Estimated by a model fitted to DFT

| compound | functional | remark | result |
|---|---|---|---|
| Pm-3m HoTl(100) on Fm-3m Pt(111) | ML-predicted r²SCAN+rVV10 | - | work of separation per unit area 4.91 J m-2 |
| Fm-3m CaO(100) on I41/a SrAu2O4(110) | ML-predicted r²SCAN+rVV10 | - | work of separation per unit area 1.32 J m-2 |
| film of tetragonal BiOBr (001) on tetragonal SnF4 (001) | ML-predicted r²SCAN+rVV10 | - | work of separation per unit area 0.23 J m-2 |
| film of W (110) (Pm-3n) on rhombohedral AlF3 (11-20) | ML-predicted r²SCAN+rVV10 | this method failed a lab check: work of separation | work of separation per unit area 1.08 J m-2 |
| film of orthorhombic IrGe (011) on cubic HoMg (100) | ML-predicted r²SCAN+rVV10 | - | work of separation per unit area 3.58 J m-2 |
| Fm-3m Ni(110) on P42/mnm ZnSb2O6(101) | ML-predicted r²SCAN+rVV10 | this method failed a lab check: work of separation | work of separation per unit area 2.05 J m-2 |
| Pt(111) on YSi(111) (CrB structure) | ML-predicted r²SCAN+rVV10 | this method has passed no lab check, and failed one on pairs that react | interface separation energy 3.97 J m-2 |
| R-3c LaCuO3(01-12) on P-43m Cu3TaSe4(110) | ML-predicted r²SCAN+rVV10 | this method failed a lab check: work of separation | work of separation per unit area 1 J m-2 |
| Pm-3m Po(100) on Fm-3m RbI(100) | ML-predicted r²SCAN+rVV10 | this method failed a lab check: work of separation | work of separation per unit area 0.31 J m-2 |
| Ca (111) on Sr-terminated cubic perovskite-type SrMoO3 (001) | ML-predicted r²SCAN+rVV10 | this method has passed no lab check, and failed one on pairs that react | interface separation energy 1.09 J m-2 |
| film of monoclinic HfSe3 (10-1) on tetragonal CuAlS2 (110) | ML-predicted r²SCAN+rVV10 | - | work of separation per unit area 0.53 J m-2 |
| film of tetragonal CrO2 (110) on cubic V (100) | ML-predicted r²SCAN+rVV10 | - | work of separation per unit area 5.24 J m-2 |
| film of cubic Pt (100) on hexagonal ThNi2 (0001) | ML-predicted r²SCAN+rVV10 | - | work of separation per unit area 5.05 J m-2 |
| film of cubic Ni (100) on trigonal IrGe4 (10-10) | ML-predicted r²SCAN+rVV10 | - | work of separation per unit area 3.64 J m-2 |
| film of hexagonal Ti3Al (10-10) on tetragonal CuAlTe2 (110) | ML-predicted r²SCAN+rVV10 | this method failed a lab check: work of separation | work of separation per unit area 2.17 J m-2 |
| Ir (111) on anti-anatase-type Mo2N (101) | ML-predicted r²SCAN+rVV10 | this method has passed no lab check, and failed one on pairs that react | interface separation energy 4.09 J m-2 |